Estimates from a network trained on simulations for possibly hypothetical materials (not simulated directly)

Formula & Theory & Unrelaxed interfacial cleavage energy [J/m^2] \\
\hline
PtTe₂/1L-SnS₂ & ML-r²SCAN+rVV10 & 0.26 \\
monolayer h-BN on Nb(110) & ML-r²SCAN+rVV10 & 1.01 \\
monolayer GeS on Ru(0001) & ML-r²SCAN+rVV10 & 2.50 \\
monolayer antimonene on ZrSiS & ML-r²SCAN+rVV10 & 0.29 \\
Au (111)/1L-Bi₂Te₃ & ML-r²SCAN+rVV10 & 0.75 \\
monolayer HfSe2 on Cd(10-10) & ML-r²SCAN+rVV10 & 0.43 \\
Ag (110)/1L-MoTe₂ & ML-r²SCAN+rVV10 & 0.80 \\
Ti (101̄0)/1L-PtS₂ & ML-r²SCAN+rVV10 & 6.89 \\
ZrC (100)/1L-ZrS₃ & ML-r²SCAN+rVV10 & 0.58 \\
RuO₂ (110)/1L-PtS₂ & ML-r²SCAN+rVV10 & 0.42 \\
monolayer SnS2 on Zn(0001) & ML-r²SCAN+rVV10 & 0.52 \\
Os (0001)/1L-TiS₃ & ML-r²SCAN+rVV10 & 2.99 \\
monolayer HfSe2 on Au(110) & ML-r²SCAN+rVV10 & 0.74 \\
monolayer PbI2 on Pt(111) & ML-r²SCAN+rVV10 & 0.57 \\
Td-WTe₂/1L-HfSe₂ & ML-r²SCAN+rVV10 & 0.25 \\
CuZn (110)/1L-SnS₂ & ML-r²SCAN+rVV10 & 4.73 \\